Surrogate-model predictions for materials that may not exist:

[ML-DFT (r2SCAN)] tetragonal GaHfPdRu [I-4m2, #119]: plasma frequency = 4.7 eV
[ML-DFT (r2SCAN)] SmAm4Se5 [R-3m], (0001) surface: surface energy = 1.0 J/m2
[ML-r2SCAN+rVV10] monoclinic CaS3Sn(11-2) slab [P21/c, #14]: surface energy = 0.5 J/m2
[ML-r2SCAN with HSE06 band edges] triclinic Hf3S12Y4 [P-1, #2], I dopant on a S site (IS), at the defect's most favorable μ limit (remark: further charges may be stable): formation energy with Fermi level in mid gap = 0.6 eV
[ML-hybrid DFT (HSE06)] monoclinic O8P2SnSr [C2/c, #15]: energy of formation = -2.5 eV/atom
[ML-DFT (r2SCAN)] V3B2 on Ga2AsSb(001): interface energy = 1.5 J/m²
[ML-DFT (r2SCAN)] monoclinic F8La2Ra [C2/m, #12]: predicted band gap = 7.2 eV
[ML-HSE06 with spin–orbit coupling] In0.5625Ga0.4375As/GaAs heterojunction, pseudomorphic on GaAs(001) (remark: this method failed a lab check): hole barrier from the first layer into the second = 0.2 eV
[ML-DFT (r2SCAN)] glassy B0.69N0.31 (remark: a learned potential made the glass): formation energy = -0.6 eV/atom
[ML-DFT (r2SCAN)] Ti [P63/mmc], dilute Sc solute: heat of solution from its element = 0.4 eV
[ML-r2SCAN+rVV10] Cu(110)–1L WSi2N4 interface: unrelaxed work of separation = 0.5 J/m²
[an ML model of a dielectric-dependent hybrid with spin–orbit coupling] KTa0.5Sb0.5O3/KNbO3 heterojunction, pseudomorphic on SrSnO3(001) (remark: this method failed a lab check): hole barrier from the first layer into the second = -0.5 eV